Estimates, from a fitted model

For each compound: ML-estimated Debye temperature [K]; ML-estimated enthalpy of formation ΔH_f [eV/atom]
Zn4B7As6, 440 0.02
LaHf$_2$Ni$_2$, 190 -0.40
BaCdPCl, 240 -1.43
Ga4C3, 520 0.16
TlNiCl$_3$, 180 -1.08
Li5AsBr6C7O, 180 -0.61
Hf$_{0.1}$Ta$_{0.9}$, 250 -0.04
SmCoB$_3$, 580 -0.58
EuLi4S2NO8 (P21/c), 420 -2.17
AlPd$_2$Rh, 330 -0.58
BaCaZn$_2$Sn$_2$, 250 -0.55
Mn0.06Tl2Pt2.94 (P63/mmc), 200 -0.18
Si$_8$Ge$_3$Pd$_{13}$ (No. 2), 300 -0.54
Sn$_{0.44}$In$_{0.56}$Te, 170 -0.35
Be13Pt (Fm-3c), 820 -0.18
PtGe$_3$Au, 230 -0.22
RbLiPtSe$_2$ (No. 164), 180 -0.98
LuV$_2$N$_{20}$, 260 0.33
Cu$_3$NiOs$_4$O$_{12}$, 380 -1.01
Sc$_{0.7}$Lu$_{0.3}$AuSn, 280 -0.85
Re$_{0.8}$Ta$_{0.2}$, 300 -0.08
Nb$_{1.98}$Mn$_{1.02}$, 370 -0.06
Y$_3$Si, 300 -0.55
Na$_{0.2}$Li$_{0.8}$AlO$_2$, 670 -3.04
Fe$_3$Si$_2$Te$_6$, 180 -0.21
BaFe$_2$S$_2$, 310 -1.10
Zr(MoS4)2, 240 -0.79
Pr$_3$Pd$_4$Sn$_4$, 230 -0.94
Ag2Os2O7, 250 -0.78
EuZnCo, 210 -0.21
TaNi$_2$C, 340 -0.37
Ni2Os2Au2S9, 250 -0.34